ML-HSE06 gives B_O in alpha-AlAsO₄ (remark: further charges may be stable) a (1+/0) charge transition level above the VBM of 3.45 eV. ML-r2SCAN+rVV10 with HSE06 band edges gives the TmIn₃(110)/CuScO₂(101̄0) contact (remark: this method failed a lab check; 4f levels left out) a Schottky barrier to the conduction band of 1.16 eV. ML-r2SCAN+rVV10 predicts that 1L BiOI/ZrSiTe has an ideal work of separation (unrelaxed) of 0.22 J m⁻². ML-r2SCAN with HSE06 band edges predicts that Va_N in Ca₇GeN₂₆Zr₁₅ (#4) (remark: further charges may be stable) has a (0/1-) charge transition level above the VBM of 2.04 eV. ML-r2SCAN predicts that the (110) surface plane of BrCs₂LiO (#123) has a surface energy of 0.14 J m⁻². ML-r2SCAN+D3 predicts that arsenic-selenium glass (13 at.% As and 87 at.% Se) (remark: a learned potential made the glass) has an E_form of 0.06 eV per atom. ML-HSE06 predicts that Pᵢ in Ni₃P₄Pt₃S₉ (#63) (remark: further charges may be stable) has a (0/1-) charge transition level above the VBM of 0.93 eV. ML-r2SCAN gives B₁₀C₂Ti₇ (#166) a modulus of rigidity (G) of 249 GPa. ML-r2SCAN predicts that Ba₂CaHf₂N₂ (#11) has a resistivity ρ at 300 K of 47 μΩ cm. ML-HSE06 gives the (100) surface plane of ordered Sc₂BeGeTe₁.₅S₄.₅ (#19) (from the bulk band edges) an ionization potential of 5.99 eV. ML-r2SCAN+rVV10 gives SnGeSe2 (Pmc21) a B_0 of 30.4 GPa. ML-r2SCAN gives Ni3VSe3S (R3m) an unscreened plasma frequency ω_p from the r²SCAN functional of 1.29 eV. ML-r2SCAN+rVV10 gives H₁₂C₁₁N₁₃O₈ (#41) a hole effective mass m_h* of 8.4 m_e. ML-r2SCAN+rVV10 gives AuK₄NaP₂ (#194) a static dielectric constant κ of 11.1. ML-r2SCAN+rVV10 predicts that the (001) surface of Al3In9Sb4Se9S3 (P-1) has an ionization potential of 5.59 eV. ML-r2SCAN gives In₂Na₂O₆Pd (#12) a hole effective mass m_h* of 3.13 m_e.